These calculated values have been blurred a little, so none is exact

| formula | case | method | result |
|---|---|---|---|
| baddeleyite-type hafnium oxide | C substituting for O neighboring Nb substituting for Hf | approximate DFT-HSE06 | transition level above valence band (+3/+2) 2.7 eV |
| monoclinic zirconia | Al substituting for Zr neighboring C substituting for O | approximate DFT-HSE06 | transition level above valence band (+3/+2) 3.15 eV |
| aluminum nitride | Ti substituting for Al neighboring Zr substituting for Al | approximate DFT-HSE06 | transition level above valence band (+2/+1) 2.93 eV |